Estimated by a model fitted to DFT

- SiO2 (001) [P41212]/trigonal MgBe2N2 (0001): ML-estimated r2SCAN+rVV10 work of separation 1.92 J/m²
- cubic NiMnSb (110)/orthorhombic GeSe (100): ML-estimated r2SCAN+rVV10 (remark: this method failed a lab check: work of separation) work of separation 0.91 J/m²
- cubic MgAu (111)/Td-WTe2 (001): ML-estimated r2SCAN+rVV10 work of separation 0.74 J/m²
- monoclinic Pd5B2 (201)/tetragonal Sr4As2O (101): ML-estimated r2SCAN+rVV10 (remark: this method failed a lab check: work of separation) work of separation 2.07 J/m²
- MAX-phase V2GaC (10-10)/trigonal BaMg2P2 (10-11): ML-estimated r2SCAN+rVV10 (remark: this method failed a lab check: work of separation) work of separation 1.06 J/m²
- trigonal CaMg2N2 (0001)/tetragonal CuBSe2 (110): ML-estimated r2SCAN+rVV10 work of separation 0.53 J/m²
- tetragonal BaNb4O6 (001)/half-Heusler NbFeSb (100): ML-estimated r2SCAN+rVV10 (remark: this method failed a lab check: work of separation) work of separation 1.7 J/m²
- tetragonal Ba2SnO4 (001)/tetragonal Th2N2Te (103): ML-estimated r2SCAN+rVV10 work of separation 0.8 J/m²
- bcc Cs (111)/hexagonal MoSe2 (0001): ML-estimated r2SCAN+rVV10 (remark: this method failed a lab check: work of separation) work of separation 0.53 J/m²
- monoclinic HgCdO2 (11-1)/tetragonal KrF2 (101): ML-estimated r2SCAN+rVV10 work of separation 0.47 J/m²
- P6422 TaSi2(10-11) on Fm-3m Rh(111): ML-estimated r2SCAN+rVV10 work of separation 4.79 J/m²
- P63/mmc RhTe(10-11) on P63/mmc BaAgP(0001): ML-estimated r2SCAN+rVV10 (remark: this method failed a lab check: work of separation) work of separation 1.16 J/m²
- cubic AuZn (111)/cubic Ba3SnO (111): ML-estimated r2SCAN+rVV10 work of separation 2.16 J/m²
- tetragonal Co2B (101)/hexagonal Ru7B3 (11-20): ML-estimated r2SCAN+rVV10 work of separation 4.81 J/m²
- P63/mmc AlTi4N3(0001) on P6/mmm AlB2(0001): ML-estimated r2SCAN+rVV10 work of separation 7.01 J/m²
- Rh(001) on N-ended TaN(0001) (tungsten carbide structure): ML-estimated r2SCAN+rVV10 (remark: this method has passed no lab check, and failed one on pairs that react) work of separation 3.75 J/m²
- FeB-type ZrGe (010)/monoclinic TaSb2 (20-1): ML-estimated r2SCAN+rVV10 work of separation 1.85 J/m²
- MAX-phase Ti2GaN (0001)/rhombohedral Sb2Te3 (0001): ML-estimated r2SCAN+rVV10 (remark: this method failed a lab check: work of separation) work of separation 2.21 J/m²
- Pnma ZrGe(001) on Pbcn MgTe2O5(010): ML-estimated r2SCAN+rVV10 (remark: this method failed a lab check: work of separation) work of separation 1.08 J/m²
- tetragonal Zr2Si (101)/orthorhombic YGe (001): ML-estimated r2SCAN+rVV10 work of separation 2.43 J/m²
- Pm-3m Cu3Au(111) on Fm-3m Ir2P(100): ML-estimated r2SCAN+rVV10 work of separation 3.85 J/m²
- Pm-3m LaPb3(111) on I4/mcm BaTe2(101): ML-estimated r2SCAN+rVV10 (remark: this method failed a lab check: work of separation) work of separation 1.14 J/m²
- Pd (001)–Ta-terminated Ta2AlC (0001) (211 MAX structure) interface: ML-estimated r2SCAN+rVV10 (remark: this method has passed no lab check, and failed one on pairs that react) work of separation 5.73 J/m²
- TiSi2 (111) [Fddd]/orthorhombic Ag3Sn (001): ML-estimated r2SCAN+rVV10 work of separation 1.42 J/m²